ML estimates (not first-principles results):

Formula	Theory	Remark	W_sep [J m⁻²]
C (0001) (graphite structure) with an AgMg (110) overlayer	ML-r2SCAN+rVV10	this method failed a lab check	0.35
Ru(0001) on Al-ended Nb2AlC(0001) (211 MAX structure)	ML-r2SCAN+rVV10	this method failed a lab check	4.85
Ga2O3 (100) (β-gallia structure) with a Ni (001) overlayer	ML-r2SCAN+rVV10	this method failed a lab check	1.24
NbC (110) (rock salt type) with a Sb (0001) overlayer	ML-r2SCAN+rVV10	this method failed a lab check	1.71